Estimates, from a fitted model

# ML-estimated longitudinal sound speed [km/s]
GaSnK: 3.6
SnBaAs2: 3.5
ZrB2C2 (Pbam): 9
Nd2Se2.25S0.75: 4.2
Zn4N: 4.7
Ba0.92Ni4Sb3.69Sn8.31: 4.1
aluminum arsenite (AlAsO3): 5.6
AlTi3BN: 9
KCo2NiF7: 5.3
CeCu3V: 4.2
Cu0.1Tl0.9: 2.0
AgAsWO6: 4.2
TbHS2: 4.4
ordered Li2.5Cs0.5N2ClO6: 4.0
RuZrSb: 5.1
NaInHgSe3: 2.8